The numbers that follow are not calculations or measurements: all are machine-learned estimates of what the specified method would give. Some random noise has been added.

Turning to interstitial Na at the Si(111) face beneath a layer of Al (remark: an idealized interface), the estimated r2SCAN interfacial dopant segregation energy amounts to -1.8 eV.
According to estimated r2SCAN, the segregation energy (final minus initial energy as the dopant leaves the semiconductor interior for the best interface site) for Ru at an interstitial site at the IrGe/SiGe(110) interface (remark: an idealized interface) equals -2.16 eV.
For a single Zn interstitial in the interfacial region of YIn3/Si(001) (remark: an idealized interface), we find the estimated r2SCAN segregation energy per dopant atom to be -1.81 eV.
Using estimated r2SCAN, we find that the interface segregation energy (referenced to the dopant inside the semiconductor, negative if the best interface site attracts it) for Zn at an interstitial site placed at the Lu3Si5-on-Ge(111) interface (remark: an idealized interface) is -2.12 eV.
Applied to an interface between ZrCu5 (relaxed from COD 1524372) and Si(111) containing the Au interstitial (remark: an idealized interface), estimated r2SCAN gives the segregation energy per atom (most stable interface position minus a position inside the semiconductor) as -2.8 eV.
System: Cr at an interstitial site at the interface of Ge(110) with an overlayer of Zr5Si3 (remark: an idealized interface); functional: estimated r2SCAN; solute segregation energy (energy with the dopant at its preferred interface site less that with it in the semiconductor): -3.2 eV.
Turning to one Mo atom in an interstitial position at an interface site in the amorphous Ta0.8B0.2O2.3/Si3Ge(001) stack (remark: an idealized interface; a learned potential made the glass), the estimated r2SCAN solute segregation energy (energy with the dopant at its preferred interface site less that with it in the semiconductor) amounts to about 0.3 eV.
Q: What is the estimated r2SCAN dopant segregation energy (best interface site relative to the semiconductor interior, negative if the interface is preferred) for the amorphous Tm0.7Al0.3O0.91N0.39/SiGe3(001) heterointerface hosting an interstitial Ag atom (remark: an idealized interface; a learned potential made the glass)? A: -2.0 eV.
In this work, the bulk-to-interface transfer energy (dopant energy at the best interface site minus that in the semiconductor) for the Sc_i defect at the Si(111) face beneath a layer of Ru (remark: an idealized interface) at the estimated r2SCAN level is -2.5 eV.
